Approximate values: calculated results with some random noise added.

The predicted n-type Schottky barrier for a P4/mmm NbIr(100) contact to Pbam Bi2Al4O9(010) (remark: this method failed a lab check: a barrier's change between two metals on one substrate), using approximate r²SCAN+rVV10 with HSE06 band edges, is about 0.49 eV.
Approximate PBE0 predicts the charge-state transition level (+1/0) referenced to the VBM for the Ca_Y–Ca_Y complex in cubic yttrium oxide (Ia-3) (remark: the host may rearrange around Ca_Y–Ca_Y(+1)) to be 0.4 eV.
According to approximate PBE0, the Eb for F_O^+1 + Sr_Hf^+1 ⇌ (F_O-Sr_Hf)^+2 (positive means attraction) for the F_O–Sr_Hf complex in o-hafnium oxide (Pca21) (remark: the host may rearrange around F_O–Sr_Hf(+2); the host may rearrange around Sr_Hf(+1)) equals about 0.45 eV.
Q: What is the approximate HSE energy barrier for migration in at least the [1 0 0] direction for S-vacancy-assisted migration of S-site Cl in WS2 (tungsten disulfide) (P63/mmc, bulk 2H, q = +1) (remark: At the highest saddle the closed shell isn't the lowest electronic state)? A: 3.11 eV.
